Values estimated by a neural network for known or invented materials (not first-principles results).

crystal  space group  system  method  phonon thermal conductivity parallel to c [W/mK]
TaMo3Cl8O6  P-3m1  at 300 K  ML-r2SCAN+U  0.9
BaYAgS3  No. 11  300 K  ML-r²SCAN  1.5
BaGeN2  No. 122  300 K  ML-r²SCAN  4
LiAlW2O8  C2/c  at 300 K  ML-r²SCAN  4
Nd6WO12  No. 148  300 K  ML-r²SCAN  5
Sr2PrPO6  No. 14  300 K  ML-r²SCAN  2.2
ZnGe(BO3)2  No. 148  300 K  ML-r²SCAN  9
MgSiO3  Cmcm  at 300 K  ML-r²SCAN  17
barium yttrium oxide  No. 62  300 K  ML-r²SCAN  4
CsLi2BSe3  No. 62  300 K  ML-r²SCAN  0.4
Y6PdBr10  P-1  at 300 K  ML-r2SCAN+rVV10  0.8
potassium periodate  No. 88  300 K  ML-r²SCAN  1.2
AgLaTeSe  Cc  at 300 K  ML-r2SCAN+rVV10  0.9
CuFe2(AsO4)2(OAg)2  No. 2  300 K  ML-r2SCAN+U  1.4
BaNbF7  P21/m  at 300 K  ML-r²SCAN  0.8
ScH2CP2O6  C2/m  at 300 K  ML-r2SCAN+U  4
CsRb2Cl3O12  No. 1  300 K  ML-r²SCAN  0.5
Rb5La4Si4O16F  No. 82  300 K  ML-r²SCAN  2.0
ordered In0.5Ga0.25Al0.25P  No. 121  300 K  ML-r2SCAN+rVV10  31
SrZnMnH6  No. 149  300 K  ML-r2SCAN+U  4
Cs2Ge5Se2O15  No. 88  300 K  ML-r²SCAN  1.0
CaAlGeBr  No. 129  300 K  ML-r²SCAN  1.2
La4NiOS6  Cm  at 300 K  ML-r²SCAN  1.1
YbGa3(BO3)4  R32  at 300 K  ML-r²SCAN  4
ZnSiS3  No. 11  300 K  ML-r2SCAN+rVV10  1.5
strontium chloride  No. 62  300 K  ML-r²SCAN  1.3
KPb2VO6  No. 15  300 K  ML-r2SCAN+U  1.4
ZnB2O4  C2/c  at 300 K  ML-r²SCAN  12
LiNdTe2  R-3m  at 300 K  ML-r2SCAN+rVV10  1.1
BaZn(CO3)F2  No. 57  300 K  ML-r²SCAN  1.6
Nb2Ni2GaSb  No. 122  300 K  ML-r²SCAN  14
K3Ag2O4  No. 63  300 K  ML-r²SCAN  2.9